Neural-network predictions for materials that may not exist.

RbAgCdTe2 in I-4m2; ML-r2SCAN+rVV10; mean lattice thermal conductivity with one isotope of each element at 300 K by the Boltzmann equation in r2SCAN: 0.45 W/(m K)
ordered Ga₀.₅Al₀.₅Sb in P4̄m2, #115, at a temperature of 300 K; ML-r2SCAN+rVV10; isotopically pure lattice thermal conductivity: 44 W/(m K)
Be2 O4 Pt1 in I4̄, #82; ML-r2SCAN; mean lattice thermal conductivity with one isotope of each element at 300 K by the Boltzmann equation in r2SCAN: 55 W/(m K)
Ag4 Co1 S7 Si2 in C2, #5, at a temperature of 300 K; ML-r2SCAN; isotopically pure lattice thermal conductivity: 0.53 W/(m K)
Ag1 F8 La1 Sn2 in I4/mmm, #139; ML-r2SCAN; mean lattice thermal conductivity with one isotope of each element at 300 K by the Boltzmann equation in r2SCAN: 1.06 W/(m K)
LuScO₃ (lutetium scandium oxide) in R3c, #161, at a temperature of 300 K; ML-r2SCAN; isotopically pure lattice thermal conductivity: 10.7 W/(m K)
CaLaSi3N3O4 in Cmc21, at 300 K; ML-r2SCAN; isotopically pure lattice thermal conductivity: 2.67 W/(m K)
La2YGaO6 in Cmc21, at 300 K; ML-r2SCAN+U; isotopically pure lattice thermal conductivity: 3.9 W/(m K)
As2 Ba5 O2 in Ima2, #46, at a temperature of 300 K; ML-r2SCAN+rVV10; isotopically pure lattice thermal conductivity: 0.73 W/(m K)
ordered MgTe₀.₇₅Se₀.₂₅ in P4̄m2, #115, at a temperature of 300 K; ML-r2SCAN+rVV10; isotopically pure lattice thermal conductivity: 11.0 W/(m K)
Mg(IO₃)₂·4H₂O in P2₁/c, #14; ML-r2SCAN; mean lattice thermal conductivity with one isotope of each element at 300 K by the Boltzmann equation in r2SCAN: 1.97 W/(m K)
BeGaSiP3 in P31, at 300 K; ML-r2SCAN+rVV10; isotopically pure lattice thermal conductivity: 52 W/(m K)